{"formula": "In2Tc2Bi3SbO12", "sg": "P-1", "xc": "ML-r2SCAN+U and HSE06", "integrated IR intensity (strongest peak) [km/mol]": 2864}
{"formula": "YGaS2Te", "sg": "P-6m2", "xc": "ML-r2SCAN", "integrated IR intensity (strongest peak) [km/mol]": 936}
{"formula": "MgSiRh2O6", "sg": "R3m", "xc": "ML-r2SCAN", "integrated IR intensity (strongest peak) [km/mol]": 2097}
{"formula": "Li3Al(BO3)2", "sg": "P-1", "xc": "ML-r2SCAN", "integrated IR intensity (strongest peak) [km/mol]": 1503}
{"formula": "BiSc(BO3)2", "sg": "R-3", "xc": "ML-r2SCAN", "integrated IR intensity (strongest peak) [km/mol]": 5971}
{"formula": "Li2UO2(GaO3)", "sg": "Cmcm", "xc": "ML-r2SCAN+U and HSE06", "integrated IR intensity (strongest peak) [km/mol]": 1578}
{"formula": "BaCaAg2P2", "sg": "Cm", "xc": "ML-r2SCAN+rVV10 and r2SCAN", "integrated IR intensity (strongest peak) [km/mol]": 638}
{"formula": "AlGaFe2Se6", "sg": "Cmc21", "xc": "ML-r2SCAN", "integrated IR intensity (strongest peak) [km/mol]": 488}
{"formula": "AgSbCl4", "sg": "C2/c", "xc": "ML-r2SCAN+rVV10 and r2SCAN", "integrated IR intensity (strongest peak) [km/mol]": 307}
{"formula": "RaV2O6", "sg": "C222", "xc": "ML-r2SCAN", "integrated IR intensity (strongest peak) [km/mol]": 2421}
{"formula": "Zn3AlAs3", "sg": "I-4m2", "xc": "ML-r2SCAN", "integrated IR intensity (strongest peak) [km/mol]": 660}
{"formula": "K2Rb5CuAs3", "sg": "R-3m", "xc": "ML-r2SCAN+rVV10 and r2SCAN", "integrated IR intensity (strongest peak) [km/mol]": 333}
{"formula": "Na3VO4", "sg": "Imm2", "xc": "ML-r2SCAN", "integrated IR intensity (strongest peak) [km/mol]": 1206}
{"formula": "Ba2ZrVO6", "sg": "P21/c", "xc": "ML-r2SCAN+U and HSE06", "integrated IR intensity (strongest peak) [km/mol]": 2606}
{"formula": "Ca2Ga3Si5Ag4Se11", "sg": "R-3m", "xc": "ML-r2SCAN+rVV10 and r2SCAN", "integrated IR intensity (strongest peak) [km/mol]": 1237}
{"formula": "CrSn2F10", "sg": "R-3", "xc": "ML-PBEsol+U", "integrated IR intensity (strongest peak) [km/mol]": 883}
{"formula": "MgHg2Ir6S12", "sg": "Amm2", "xc": "ML-r2SCAN", "integrated IR intensity (strongest peak) [km/mol]": 341}
{"formula": "NiTa2F12", "sg": "P-1", "xc": "ML-r2SCAN+U+rVV10 and HSE06", "integrated IR intensity (strongest peak) [km/mol]": 853}
{"formula": "VIn2F9", "sg": "P21", "xc": "ML-PBEsol+U", "integrated IR intensity (strongest peak) [km/mol]": 714}
{"formula": "BaAc2Ga2O7", "sg": "P42/mnm", "xc": "ML-r2SCAN", "integrated IR intensity (strongest peak) [km/mol]": 1975}
{"formula": "Tl2MgSnTe4", "sg": "P4/nbm", "xc": "ML-r2SCAN+rVV10 and r2SCAN", "integrated IR intensity (strongest peak) [km/mol]": 510}
{"formula": "AlCl3", "sg": "P63/m", "xc": "ML-r2SCAN+rVV10 and r2SCAN", "integrated IR intensity (strongest peak) [km/mol]": 585}
{"formula": "Sr6Tl18Fe2Mo3O47", "sg": "P21", "xc": "ML-r2SCAN+U and HSE06", "integrated IR intensity (strongest peak) [km/mol]": 3604}
{"formula": "Pb2ScReO6", "sg": "P-1", "xc": "ML-PBEsol+U", "integrated IR intensity (strongest peak) [km/mol]": 2045}
{"formula": "Ag3B2Si3P6", "sg": "I-43m", "xc": "ML-r2SCAN", "integrated IR intensity (strongest peak) [km/mol]": 1762}
{"formula": "AgCa2ReO6", "sg": "Fm-3m", "xc": "ML-r2SCAN", "integrated IR intensity (strongest peak) [km/mol]": 5105}
{"formula": "Sr3ZrO5", "sg": "Ccce", "xc": "ML-r2SCAN", "integrated IR intensity (strongest peak) [km/mol]": 1453}
{"formula": "Bi2MnAlO6", "sg": "P1", "xc": "ML-r2SCAN+U and HSE06", "integrated IR intensity (strongest peak) [km/mol]": 1326}
{"formula": "RbIO2F2", "sg": "Pca21", "xc": "ML-r2SCAN", "integrated IR intensity (strongest peak) [km/mol]": 484}
{"formula": "Sr5OSe4", "sg": "I4/m", "xc": "ML-r2SCAN+rVV10 and r2SCAN", "integrated IR intensity (strongest peak) [km/mol]": 895}
{"formula": "SrZnTiO4", "sg": "P212121", "xc": "ML-r2SCAN", "integrated IR intensity (strongest peak) [km/mol]": 787}
{"formula": "SrTi6GeO13", "sg": "R3m", "xc": "ML-r2SCAN+U and HSE06", "integrated IR intensity (strongest peak) [km/mol]": 5267}